- russellite Bi2WO6, N_O defect, in the growth that favours it most: ML-r2SCAN with HSE06 band edges (remark: further charges may be stable) formation energy with Fermi level in mid gap 2.77 eV
- Cu2InGaTe2Se2 in C2, Cl_Se defect, in the growth that favours it most: ML-r2SCAN+rVV10 with HSE06 band edges (remark: further charges may be stable) formation energy with Fermi level in mid gap 0.98 eV
- silver copper aluminum telluride AgCuAl2Te4 in I-4, Mn_Cu defect, in the growth that favours it most: ML-r2SCAN+rVV10 with HSE06 band edges (remark: further charges may be stable) formation energy with Fermi level in mid gap 0.56 eV
- Y2O2S in P-3m1, N_O defect, in the growth that favours it most: ML-r2SCAN with HSE06 band edges (remark: further charges may be stable) formation energy with Fermi level in mid gap 0.67 eV